ML-HSE06 + SOC gives InAs0.625P0.375/In0.75Al0.25As0.8125P0.1875 on InP(001) (remark: this method failed a lab check) an E_v(InAs0.625P0.375) - E_v(In0.75Al0.25As0.8125P0.1875) of 0.11 eV.
ML-HSE06 + SOC gives the interface of In0.8125Ga0.1875P with AlAs0.625Sb0.375, (110) orientation, at the in-plane lattice constant of GaAs (remark: this method failed a lab check) an E_v(In0.8125Ga0.1875P) - E_v(AlAs0.625Sb0.375) of -0.48 eV.
ML-HSE06 + SOC gives the interface of GaSb with Hg0.0625Cd0.9375Se0.875Te0.125, (001) orientation, at the in-plane lattice constant of InP (remark: this method failed a lab check) an E_v(GaSb) - E_v(Hg0.0625Cd0.9375Se0.875Te0.125) of 1.28 eV.
ML-HSE06 + SOC predicts that the interface of Al0.25Ga0.75As0.125Sb0.875 with In0.9375Ga0.0625As, (001) orientation, at the in-plane lattice constant of GaSb (remark: this method failed a lab check) has an E_v(Al0.25Ga0.75As0.125Sb0.875) - E_v(In0.9375Ga0.0625As) of 0.42 eV.
ML-HSE06 + SOC predicts that In0.0625Ga0.9375As0.625Sb0.375/InAs0.75P0.25 on InAs0.75P0.25(001) (remark: this method failed a lab check) has an E_v(In0.0625Ga0.9375As0.625Sb0.375) - E_v(InAs0.75P0.25) of 0.50 eV.
ML-HSE06 + SOC predicts that the interface of Zn0.5Cd0.5S with MgS0.25Se0.75, (001) orientation, at the in-plane lattice constant of ZnSe (remark: this method failed a lab check) has an E_v(Zn0.5Cd0.5S) - E_v(MgS0.25Se0.75) of 0.21 eV.
ML-HSE06 + SOC predicts that the interface of MgS0.1875Te0.8125 with Hg0.0625Mg0.9375Te, (001) orientation, at the in-plane lattice constant of CdTe (remark: this method failed a lab check) has an E_v(MgS0.1875Te0.8125) - E_v(Hg0.0625Mg0.9375Te) of -0.04 eV.
ML-HSE06 + SOC gives the interface of In0.4375Ga0.5625P with HgSe, (001) orientation, at the in-plane lattice constant of GaAs (remark: this method failed a lab check) an E_v(In0.4375Ga0.5625P) - E_v(HgSe) of -0.50 eV.
ML-HSE06 + SOC predicts that In0.8125Ga0.1875As/In0.9375Ga0.0625As on GaSb(001) (remark: this method failed a lab check) has an E_v(In0.8125Ga0.1875As) - E_v(In0.9375Ga0.0625As) of 0.04 eV.
ML-HSE06 + SOC predicts that the interface of MgS0.875Se0.125 with In0.5Al0.5As0.5P0.5, (001) orientation, at the in-plane lattice constant of InP (remark: this method failed a lab check) has an E_v(MgS0.875Se0.125) - E_v(In0.5Al0.5As0.5P0.5) of -1.80 eV.
ML-HSE06 + SOC gives the interface of InAs0.125P0.875 with Al0.625Ga0.375Sb, (001) orientation, at the in-plane lattice constant of GaSb (remark: this method failed a lab check) an E_v(InAs0.125P0.875) - E_v(Al0.625Ga0.375Sb) of -0.55 eV.
ML-HSE06 + SOC gives the interface of In0.0625Al0.1875Ga0.75As with CdS0.75Te0.25, (001) orientation, at the in-plane lattice constant of GaSb (remark: this method failed a lab check) an E_v(In0.0625Al0.1875Ga0.75As) - E_v(CdS0.75Te0.25) of 0.84 eV.
ML-HSE06 + SOC gives the interface of Al0.125Ga0.875As with In0.25Al0.75P, (001) orientation, at the in-plane lattice constant of AlAs0.5P0.5 (remark: this method failed a lab check) an E_v(Al0.125Ga0.875As) - E_v(In0.25Al0.75P) of 0.92 eV.
ML-HSE06 + SOC predicts that the interface of In0.3125Al0.6875As with InP, (110) orientation, at the in-plane lattice constant of GaP0.25Sb0.75 (remark: this method failed a lab check) has an E_v(In0.3125Al0.6875As) - E_v(InP) of 0.19 eV.
ML-HSE06 + SOC predicts that In0.125Ga0.875As0.6875P0.3125/In0.375Al0.0625Ga0.5625P on Ge(110) (remark: this method failed a lab check) has an E_v(In0.125Ga0.875As0.6875P0.3125) - E_v(In0.375Al0.0625Ga0.5625P) of 0.38 eV.
ML-HSE06 + SOC gives the interface of In0.625Ga0.375Sb with GaAs0.875P0.125, (001) orientation, at the in-plane lattice constant of GaAs (remark: this method failed a lab check) an E_v(In0.625Ga0.375Sb) - E_v(GaAs0.875P0.125) of 1.38 eV.
ML-HSE06 + SOC predicts that Hg0.125Cd0.875S0.25Se0.75/MgS0.4375Te0.5625 on MgTe(001) (remark: this method failed a lab check) has an E_v(Hg0.125Cd0.875S0.25Se0.75) - E_v(MgS0.4375Te0.5625) of 0.11 eV.
ML-HSE06 + SOC gives the interface of GaSb with AlAs0.6875Sb0.3125, (001) orientation, at the in-plane lattice constant of In0.4375Ga0.5625Sb (remark: this method failed a lab check) an E_v(GaSb) - E_v(AlAs0.6875Sb0.3125) of 0.51 eV.
ML-HSE06 + SOC gives the interface of GaP with In0.3125Al0.5625Ga0.125P, (001) orientation, at the in-plane lattice constant of GaAs (remark: this method failed a lab check) an E_v(GaP) - E_v(In0.3125Al0.5625Ga0.125P) of 0.45 eV.
ML-HSE06 + SOC predicts that In0.25Al0.75As0.9375P0.0625/AlAs on GaAs(001) (remark: this method failed a lab check) has an E_v(In0.25Al0.75As0.9375P0.0625) - E_v(AlAs) of 0.22 eV.
ML-HSE06 + SOC gives the interface of GaAs with Hg0.5Zn0.5S0.625Se0.375, (001) orientation, at the in-plane lattice constant of GaAs (remark: this method failed a lab check) an E_v(GaAs) - E_v(Hg0.5Zn0.5S0.625Se0.375) of 0.69 eV.
ML-HSE06 + SOC predicts that the interface of In0.875Ga0.125As with In0.5Al0.5As0.1875Sb0.8125, (001) orientation, at the in-plane lattice constant of InP (remark: this method failed a lab check) has an E_v(In0.875Ga0.125As) - E_v(In0.5Al0.5As0.1875Sb0.8125) of -0.57 eV.
ML-HSE06 + SOC predicts that the interface of GaSb with Al0.8125Ga0.1875As0.25Sb0.75, (001) orientation, at the in-plane lattice constant of InAs (remark: this method failed a lab check) has an E_v(GaSb) - E_v(Al0.8125Ga0.1875As0.25Sb0.75) of 0.48 eV.
ML-HSE06 + SOC gives the interface of ZnO with Mg0.1875Zn0.8125O, (0001) orientation, at the in-plane lattice constant of Al0.25Ga0.75N (remark: this method failed a lab check) an E_v(ZnO) - E_v(Mg0.1875Zn0.8125O) of 0.16 eV.